Estimates for ideal, clean interfaces

Within ML-predicted r2SCAN+rVV10, Pd(111) on MgF$_{2}$(101) (rutile structure) (remark: this method failed a lab check: a work of adhesion's change between two substrates) is found to have an ideal work of separation of 0.6 J/m2.

P-3m1 PtTe2(0001) on P-3m1 Sc2C(0001) was studied in ML-predicted r2SCAN+rVV10, where its ideal work of separation equals 2.1 J/m2.